Crystal	Symmetry	Case	Method	Remark	Result
Ag$_{4}$PbMg$_{2}$GeS$_{8}$	P$\bar{4}$	-	ML-r2SCAN+rVV10	-	bulk modulus 59 GPa
MgS$_{1-x}$Se$_{x}$ (x = 0.4375)/In$_{0.6875}$Al$_{0.3125}$As$_{0.875}$P$_{0.125}$ heterostructure on a (001) ZnSe substrate	-	-	ML-HSE06 + spin-orbit coupling	this method failed a lab check	hole barrier from the first layer into the second -2.07 eV
C$_{11}$H$_{9}$Cl$_{2}$N$_{3}$O$_{4}$	P$\bar{1}$	-	ML-r2SCAN+rVV10	-	predicted band gap 2.26 eV
melt-quenched amorphous GeSbS (atomic ratio Ge:Sb:S = 9:15:76)	-	-	ML-r2SCAN+D3	a learned potential made the glass	predicted gap without tail states 1.85 eV
Li$_{2}$S$_{2}$	Cmce	-	ML-HSE06 hybrid DFT	-	predicted band gap 2.53 eV
K3ScGe2O7	P63/mmc	-	ML-r2SCAN meta-GGA	-	electronic permittivity 2.96
Cu2Ti3Ir2O12	C2	-	ML-HSE06 hybrid DFT	without LO-TO splitting	highest zone-center phonon 766 cm⁻¹
GaAs/Al0.75Ga0.25As0.75Sb0.25 on Al0.8125Ga0.1875As(001)	-	-	ML-HSE06 + spin-orbit coupling	this method failed a lab check	electron barrier from the first layer into the second 0.18 eV
Mg$_{2}$ZrO$_{4}$	P2$_{1}$/c	-	ML-HSE06 hybrid DFT	-	electronic permittivity 3.56
Y$_{2}$Mo$_{3}$O$_{12}$	Pbcn	(100) surface	ML-RPBE	-	adsorption energy of Cl by RPBE 1.32 eV
LiLa$_{3}$GeS$_{7}$	P6$_{3}$	-	ML-r2SCAN meta-GGA	-	electron effective mass 1.06 electron masses
RbU$_{3}$O$_{9}$	Cmmm	-	ML-r2SCAN+U	-	shear modulus 48.2 GPa
Mg$_{13}$Co	C2/m	-	ML-r2SCAN meta-GGA	-	plasma frequency 4.40 eV
RbCuBr$_{3}$	C2/c	-	ML-r2SCAN meta-GGA	-	hole mass 3.4 m_e
amorphous Si92Zr8 oxynitride with 44% N	-	-	ML-r2SCAN+rVV10	a learned potential made the glass	Young's modulus 145 GPa
SnBa$_{2}$TiO$_{6}$	R$\bar{3}$m	(01$\bar{1}$2) surface	ML-r2SCAN meta-GGA	-	ionization energy 4.54 eV